Estimated by a model fitted to DFT

We ran ML-estimated hybrid DFT (HSE06) on the Se_O–Ca_Y complex in cubic yttrium oxide and found that its binding energy Eb for Ca_Y^- + Se_O^2+ → (Ca_Y–Se_O)^+ (positive if bound) is 1.17 eV.
We ran ML-hybrid DFT (HSE06) on a vanadium interstitial neighboring a Ge dopant on a Zr site in baddeleyite (zirconia) (remark: shallow levels aren't counted) and found that its (3+/2+) defect level above the top of the valence band is 2.39 eV.
When the C_Ge–Ag_Ge complex in germanium is calculated with ML-predicted hybrid DFT (HSE06) (remark: shallow levels aren't counted), the (-/2-) defect level above the top of the valence band is 0.55 eV.
We ran ML-predicted hybrid DFT (HSE06) on As on O's site next to C on Al's site in alpha-Al2O3 (R-3c) and found that its binding energy Eb for Fermi level at the valence band maximum (positive if bound) is 0.53 eV.
We ran ML-predicted hybrid DFT (HSE06) on the Ni_Hf–Nb_Hf complex in baddeleyite-type hafnium oxide and found that its binding energy Eb for Fermi level at the conduction band minimum (positive if bound) is -0.39 eV.
When Si on Ge's site next to interstitial C in alpha-quartz GeO2 (P3121) is calculated with ML-estimated hybrid DFT (HSE06), the binding energy Eb for neutral defects (positive if bound) is 0.44 eV.
When a vacancy of C next to interstitial Fe in 4H-SiC (P63mc) is calculated with ML-predicted hybrid DFT (HSE06), the binding energy Eb for Fermi level at the valence band maximum (positive if bound) is -0.17 eV.
When the F_i–C_i complex in 2H-molybdenum disulfide (#194) is calculated with surrogate hybrid DFT (HSE06), the binding energy Eb for Fermi level at the valence band maximum (positive if bound) is 1.51 eV.
We ran surrogate hybrid DFT (HSE06) on Ge on Ga's site next to interstitial Li in wurtzite GaN (P63mc) and found that its binding energy Eb for Ge_Ga^+ + Li_i^+ → (Ge_Ga–Li_i)^2+ (positive if bound) is -0.48 eV.
When the Cr_i–Al_In complex in indium phosphide is calculated with surrogate hybrid DFT (HSE06), the binding energy Eb for Al_In^0 + Cr_i^+ → (Al_In–Cr_i)^+ (positive if bound) is 0.12 eV.
We ran surrogate DFT (r2SCAN) on Sb migration by the interstitial mechanism in TiO2 (P42/mnm) (rutile, charge +1) and found that its migration barrier is 1.14 eV.
When Co migration by the interstitial mechanism in BN (P63/mmc) (hexagonal, charge 0) is calculated with ML-DFT (r2SCAN), the migration barrier is 0.23 eV.
When Al on Hf's site next to Cl on O's site in HfSiO4 (I41/amd) is calculated with ML-hybrid DFT (HSE06) (remark: shallow levels aren't counted), the (2+/+) defect level above the top of the valence band is 0.2 eV.
We ran estimated DFT (r2SCAN) on N hopping between interstitial positions in gallium phosphide (q=+2) and found that its migration barrier is 1.48 eV.
When the Ni_i–Zr_Zn complex in zinc selenide is calculated with ML-estimated hybrid DFT (HSE06) (remark: shallow levels aren't counted), the (2+/+) defect level above the top of the valence band is 1.77 eV.
We ran estimated hybrid DFT (HSE06) on B on Al's site next to Mo on Al's site in wurtzite AlN (P63mc) and found that its binding energy Eb for B_Al^0 + Mo_Al^+ → (B_Al–Mo_Al)^+ (positive if bound) is 0.33 eV.
When Re on W's site next to Ti on W's site in 2H-WSe2 (P63/mmc) is calculated with ML-predicted hybrid DFT (HSE06), the binding energy Eb for Re_W^+ + Ti_W^2- → (Re_W–Ti_W)^- (positive if bound) is 0.81 eV.
We ran ML-predicted hybrid DFT (HSE06) on the F_i–Te_O complex in quartz (silica) (#154) (remark: shallow levels aren't counted) and found that its (+/0) defect level above the top of the valence band is 3 eV.
When the Be_i–Re_Be complex in wurtzite beryllium oxide is calculated with surrogate hybrid DFT (HSE06), the binding energy Eb for Re_Be^- + Be_i^- → (Re_Be–Be_i)^2- (positive if bound) is 3.32 eV.
We ran surrogate hybrid DFT (HSE06) on the Y_Sn–Ti_Sn complex in rutile tin dioxide (#136) (remark: shallow levels aren't counted) and found that its (+/0) defect level below the bottom of the conduction band is 2.27 eV.
We ran surrogate DFT (r2SCAN) on vacancy-assisted diffusion of substitutional F on Te sites in cadmium telluride (q=-1) and found that its migration barrier is 1.74 eV.
We ran ML-predicted DFT (r2SCAN) on vanadium hopping between interstitial positions in β-gallium oxide (q=+2) and found that its migration barrier is 0.88 eV.
When As on Sn's site next to Zr on Sn's site in α-SnO (P4/nmm) is calculated with estimated hybrid DFT (HSE06), the binding energy Eb for As_Sn^- + Zr_Sn^0 → (As_Sn–Zr_Sn)^- (positive if bound) is 0.2 eV.
We ran ML-predicted DFT (r2SCAN) on S migration by the vacancy mechanism in CaF2 (Fm-3m) (fluorite-type, on F's site, paired with a vacancy of F, charge -2) and found that its migration barrier is 2.87 eV.